Estimates, from a fitted model

For each compound: ML-estimated refractive index; ML-estimated volume per atom [Å³]; ML-estimated band gap [electron volts]; ML-estimated melting point [K]
Li3Ag2Br3O10 | 1.7 14.22 3.9 610
NaCdCl3(H2O)2 | 1.6 15.36 5.3 580
Na2Ca2S3O12 | 1.5 12.84 7.5 1100
Na4InGeCl12 | 1.6 26.4 4.1 580
BaNaSF | 1.8 22.5 4.3 1400
CuH4Sr2(BrO2)2 | 1.8 14.31 2.8 900
N0.03Hg0.97Cl | 2.0 27.1 3.3 510
ZnCr3GeP5 | 4.0 16.41 0.71 1400
InBS3 | 2.5 20.0 2.6 1100
K2NaTiCl6 | 1.6 25.9 2.2 840
NH4NiCrO4·H2O | 1.8 8.41 2.8 820
Ce3Eu2H2I11 | 2.1 35.6 2.5 960
BaNi3As2H2O10 | 1.8 11.55 3.6 1400
Ca3Ga2O6 | 1.8 12.82 4.5 1800
Hg2O1.01I0.97Br0.01Cl0.003F0.007 | 2.6 25.1 2.0 720
Ba3CuB8O16 | 1.7 12.18 3.1 1300
Al0.13Ga0.87As | 3.4 22.6 1.6 1400
Li3Na3Fe2Cl12 | 1.7 22.2 2.3 670
AgPtGaF6 | 1.6 13.77 3.5 890
GdRbLi2H6 | 2.0 12.18 3.5 930
SrTm2S4 | 2.4 23.8 3.0 2000
Tb3BrO4 | 2.0 17.09 5.1 2300
KRhTiO4 (Imma) | 2.3 13.20 1.8 1500
KAl(WO4)2 (C2/c, no. 15) | 1.8 15.67 4.6 1300